{"compound": "Cu1 Mn1 Se1 Si3 Te4", "space_group": "I-4", "method": "ML-r²SCAN+rVV10", "hole effective mass [m0]": 0.82}
{"compound": "vanadium(110) in contact with K-terminated potassium magnesium fluoride (001)", "method": "ML-r²SCAN+rVV10", "remark": "this method failed a lab check", "work of separation W_sep [J/m²]": 0.36}
{"compound": "Br3 C1 Cl3 Pt1", "space_group": "P-4n2", "method": "ML-r2SCAN", "remark": "without LO-TO splitting", "ω_max(Γ) [cm^-1]": 969}
{"compound": "bilayer GaSnTe", "method": "ML-r²SCAN+rVV10", "remark": "this method failed a lab check", "ideal work of separation [J/m²]": 0.243}